Approximate values from a learned model for real and hypothetical materials (not simulated directly):

We ran ML-r2SCAN+rVV10 on a monoclinic Sr6ZnN(001) slab [#12] and found that its WF is 2.83 eV.

We ran an ML model of the study of adsorption in HSE06 (starting from r2SCAN's structures) on the (111) surface of WBe [Cmcm] and found that its HSE06 ΔE_ads(H) is -1.04 eV.

When Pna21 CdP2(100) on P63/mmc InGaO3(0001) is calculated with ML-r2SCAN+rVV10 with HSE06 band edges, the VBO (film relative to the substrate) is 2.70 eV.

We ran ML-r2SCAN+rVV10 on a film of CsBr(110) (Pm-3m) on SrTiO3(110) (Pm-3m) (remark: this method failed a lab check) and found that its separation work is 0.49 J/m².

When monoclinic C8H3Cl2CuNO4 [#14] is calculated with ML-r²SCAN, the hole effective mass mh* is 10.3 m_e.

We ran ML-HSE06 with spin–orbit coupling on the junction between GaSb and In0.1875Al0.25Ga0.5625As0.3125Sb0.6875, coherently strained to (001)-oriented GaSb (remark: this method failed a lab check) and found that its VBO (first layer relative to the second layer) is 0.21 eV.

When the junction between BaSnxGe1−xO3 (x = 0.75) and BaTiO3, coherently strained to (001)-oriented Ba0.5Pb0.5TiO3 is calculated with an ML model of a dielectric-dependent hybrid with spin–orbit coupling (remark: this method failed a lab check), the VBO (first layer relative to the second layer) is -0.65 eV.

We ran ML-r²SCAN on a rhombohedral Ti4Nb3(11-20) slab [#166] and found that its surface energy per unit area is 2.00 J/m².

When trigonal Li5CuO3 [#156] is calculated with ML-r²SCAN, the optical dielectric constant is 3.63.

We ran ML-r2SCAN+rVV10 on amorphous Zr48Hf42Pd10 oxide (remark: a learned potential made the glass) and found that its mass density (ρ) is 7.30 g/cm³.

When a cubic Rh2ZrIn(110) slab [#225] is calculated with ML-r²SCAN, the WF is 4.23 eV.

When orthorhombic Sr4Mg5Mo3N12 [#59] is calculated with ML-r²SCAN, the electron effective mass is 1.56 m_e.

We ran ML-r²SCAN on a PdGe/F-terminated diamond(100) Schottky junction and found that its interfacial energy γ is -2.98 J/m².

We ran ML-r2SCAN+rVV10 on a MoSi2(110) contact to monolayer MoSSe (Se side down) and found that its ideal work of separation (unrelaxed) is 0.77 J/m².

When the (100) surface of Sc4Si3 [I-43d] is calculated with an ML model of the study of adsorption in HSE06+D4 (starting from r2SCAN's structures), the energy of adsorption of CO from the D4-corrected HSE06 hybrid functional is -2.42 eV.

We ran ML-r²SCAN on orthorhombic GaCd3FeS5 [#20] and found that its ion-clamped dielectric constant (r²SCAN) is 6.71.

We ran ML-r²SCAN on amorphous Fe50Ca36B14 (remark: a learned potential made the glass) and found that its mass density (ρ) is 3.79 g/cm³.

We ran ML-r2SCAN+rVV10 on amorphous Ti74Bi26 oxide (remark: a learned potential made the glass) and found that its modulus of elasticity in tension is 98 GPa.

We ran ML-r2SCAN+rVV10 with HSE06 band edges on Pm-3n V3Si(110) on Pm-3m K3AuO(110) (remark: this method failed a lab check) and found that its Ec − EF at the interface is 0.00 eV.

We ran ML-HSE06 on orthorhombic BeAlNS [#29] and found that its estimated band gap is 5.16 eV.

We ran ML-r²SCAN on monoclinic Ag2GeO3 (silver metagermanate) [#15] (temperature: 300) and found that its directionally averaged lattice thermal conductivity κl at 300 K for a monoisotopic composition (Peierls–Boltzmann equation, r2SCAN) is 1.39 W m⁻¹ K⁻¹.

We ran ML-r²SCAN on a hexagonal SrRh6GeSb3(0001) slab [#187] and found that its WF is 2.99 eV.

We ran ML-r2SCAN+rVV10 on trigonal Na2Hg7 [#164] and found that its estimated band gap is 0.00 eV.

We ran ML-r²SCAN on La2TiO5 [Pnma] and found that its electron effective mass is 3.1 m_e.

When a RuAl(110)/MgWO4(010) stack is calculated with ML-r2SCAN+rVV10 (remark: this method failed a lab check), the ideal work of separation (W_sep) is 0.85 J/m².

We ran ML-r²SCAN on a monoclinic GeS3(101) slab [#5] (from the bulk band edges) and found that its ionisation energy is 6.28 eV.

When amorphous Fe73P21Co6 is calculated with ML-r²SCAN (remark: a learned potential made the glass), the mass density (ρ) is 7.19 g/cm³.

We ran ML-r²SCAN on tetragonal SrPdGe3 [#107] and found that its formation energy from the elements is -0.56 eV/atom.

When monoclinic La4GaZrS2 [#10] is calculated with ML-r2SCAN+rVV10, the plasma frequency ωp is 2.50 eV.

We ran ML-r²SCAN on Ag2CuO2Br [R-3m] and found that its optical dielectric constant is 10.1.

We ran ML-r²SCAN on amorphous Si48Hf42B10 oxide (remark: a learned potential made the glass) and found that its ε(0) is 8.1.

We ran ML-r²SCAN on a ZrBi/O-terminated diamond(100) Schottky junction and found that its interfacial energy γ is -4.64 J/m².